Estimates from a network trained on simulations (not simulated directly)

formula  symmetry  method  modulus of rigidity [GPa]
Pd<sub>5</sub>Pt<sub>6</sub>Zn  No. 71  ML-r2SCAN  60
Ti<sub>6</sub>TaIn  No. 166  ML-r2SCAN  45.1
HfSn3Ru4  P2/m  ML-r2SCAN+rVV10  84
GaHfTaN<sub>4</sub>  No. 76  ML-r2SCAN  128
CaPb(AsO4)2  P-3  ML-r2SCAN  27.2
LaRh<sub>3</sub>As<sub>2</sub>  No. 12  ML-r2SCAN  64
CaAu<sub>4</sub>Bi<sub>4</sub>  No. 87  ML-r2SCAN  11.6
Ba<sub>2</sub>Sr<sub>3</sub>O<sub>5</sub>  No. 2  ML-r2SCAN  44.3